Predictions of a model fitted to DFT for known or invented materials

Tl(HF)₂(NbF₆)F₂ (P2₁/c) / ML-r2SCAN with spin–orbit coupling / valence-band spin splitting: 0.00 meV
Zn₃Te₂S (Cc), evaluated at temperature T = 300 K / ML-r2SCAN / median lifetime of heat-carrying phonons: 94 ps
Mg₈CrIr₇F₄₈ (R3̄) / ML-r2SCAN+D4 / magnetisation μ0M: 0.054 T
HfTiW (Imma) / ML-r2SCAN / hydrostatic bulk modulus: 162 GPa
MgHf2O5 (Cmcm) / ML-GW (G0W0@r2SCAN) / predicted fundamental gap including spin–orbit effects: 7.45 eV
In0.0625Ga0.9375As/GaP on In0.03Al0.97P(110) / ML-HSE06 with spin–orbit coupling / predicted Eg(GaP): 2.19 eV
Ti₃Te₂Se₂ (C2/m) / ML-r2SCAN / elastic tensor component C66: 42.8 GPa
C₃H₅O₃S (I4₁22) / ML-r2SCAN with spin–orbit coupling / valence-band spin splitting: 0.02 meV
Ba2SrSnSe4 (P2/m) / ML-r2SCAN with spin–orbit coupling / valence-band spin-splitting coefficient α: 0.0000 eV Å
Rh2Pt4Sb (C2/m) / ML-r2SCAN / tensile modulus: 163 GPa
GdHoGe₂S₇ (P2₁) / ML-r2SCAN / total infrared absorption intensity: 3677 km/mol
MnSc₂TiO₆ (R3) / ML-PBEsol+U / maximum longitudinal piezoelectric modulus e: 1.09 C/m2
Mg₂FeVO₆ (Fm3̄m), evaluated at temperature T = 300 K / ML-r2SCAN+U / median lifetime of heat-carrying phonons: 1.41 ps
TaTlBr₃Cl₃ (P4₂/m) / ML-r2SCAN with spin–orbit coupling / valence-band spin-splitting coefficient α: 0.0000 eV Å
ordered Sr₀.₅Ca₀.₅Mo₃N₆ (P6₃22) / ML-r2SCAN+rVV10 / elastic tensor component C44: 35.2 GPa
SrZnIrB2 (I-4m2) / ML-r2SCAN / longitudinal acoustic velocity: 4.57 km s⁻¹